Learned estimates of DFT results (not calculations).

According to ML-r²SCAN, Al3Zn3In4Ni4Pt4 (C2/m) has a plasma energy ħω_p of 5.0 eV.